Rough figures, taken from calculations and perturbed at random

| Compound | Space group | Case | Method | Result |
|---|---|---|---|---|
| bixbyite yttrium sesquioxide | - | complex formed by hydrogen at an interstitial site and an oxygen self-interstitial (H$_{\mathrm{i}}$–O$_{\mathrm{i}}$) | approximate DFT-HSE06 | (2+/+) defect level above the top of the valence band 0.15 eV |
| hafnium zirconate | Pc, monoclinic | complex formed by fluorine incorporated on the oxygen sublattice and scandium incorporated on the hafnium sublattice (FO–ScHf), alloy with ordered site occupancy | approximate DFT-HSE06 | E$_{b}$ for F$_{\mathrm{O}}$′ + Sc$_{\mathrm{Hf}}$′ ⇌ (F$_{\mathrm{O}}$–Sc$_{\mathrm{Hf}}$)′′ (positive = bound) 0.13 eV |